Estimated by a model fitted to DFT

1. monoclinic hafnia, In–Cu complex (In<sub>Hf</sub>–Cu<sub>Hf</sub>): estimated HSE association energy (Fermi energy at the conduction band edge, positive = bound) -0.4 eV
2. 4H-silicon carbide, Ga–Au complex (Ga<sub>Si</sub>–Au<sub>Si</sub>): estimated HSE association energy (Au<sub>Si</sub>[0] + Ga<sub>Si</sub>[0] -> (Au<sub>Si</sub>–Ga<sub>Si</sub>)[0], positive = bound) 0.44 eV